Surrogate-model predictions

FePt(001) on a BaAg2(011) substrate by ML-r²SCAN+rVV10 -> W_sep 2.12 J/m2
Ti5Te4(100) on a t-HfO2(100) substrate by ML-r²SCAN+rVV10 (remark: this method failed a lab check: work of separation) -> W_sep 0.84 J/m2
CuAl2(110) on a Cu3Sn(100) substrate by ML-r²SCAN+rVV10 -> W_sep 2.29 J/m2
P63/mmc Zr(0001) on Fd-3m Fe3O4(110) by ML-r²SCAN+rVV10 -> W_sep 3.85 J/m2
P4/mmm MnAl(001) on Fd-3m Si(111) by ML-r²SCAN+rVV10 (remark: this method failed a lab check: work of separation) -> W_sep 3.34 J/m2
LiPb(11-20) on a ferroelectric orthorhombic HfO2(100) substrate by ML-r²SCAN+rVV10 (remark: this method failed a lab check: work of separation) -> W_sep 0.84 J/m2
Be(0001) on ZrO2(100) (polar orthorhombic hafnia structure) by ML-r²SCAN+rVV10 (remark: this method failed a lab check: a work of adhesion's change between two substrates) -> W_sep 1.4 J/m2
NbPd3(112) on a Pt3Si(110) substrate by ML-r²SCAN+rVV10 -> W_sep 3.93 J/m2
WC(10-10) on a SrSn(001) substrate by ML-r²SCAN+rVV10 -> W_sep 1.84 J/m2
ZrIr3(111) on a ScPt3(100) substrate by ML-r²SCAN+rVV10 -> W_sep 4.27 J/m2
BaGeF6(01-12) on a ferroelectric orthorhombic HfO2(110) substrate by ML-r²SCAN+rVV10 -> W_sep 1.67 J/m2
InSe(0001) (P63/mmc) on a MnTe(0001) substrate by ML-r²SCAN+rVV10 -> W_sep 0.28 J/m2